ML estimates for materials that may not exist.

With ML-r2SCAN+rVV10 with HSE06 band edges, we obtain for Ir(111) on Li3PO4(110) (lithiophosphate structure) an electron barrier height of 5.14 eV.
Calculations on a Pb(001) coating on Ca-terminated CaZrO3(010) (orthorhombic perovskite type) with ML-r2SCAN+rVV10 with HSE06 band edges yield an electron barrier height of 2.24 eV.